{"formula": "NAsCo", "sg": "P2_1/c", "xc": "ML-r²SCAN", "phonon free energy at 1000 K [meV/atom]": -268}
{"formula": "GdAs2", "sg": "P2_1/c", "xc": "ML-r²SCAN", "Poisson's ratio": 0.24}
{"formula": "barium digermanide", "sg": "I4_1/amd", "xc": "ML-r²SCAN", "C33 [GPa]": 75}
{"formula": "TaSc4Zn3", "sg": "P4/mmm", "xc": "ML-r²SCAN", "interband contribution to ε_2 at 5 eV": 6.9}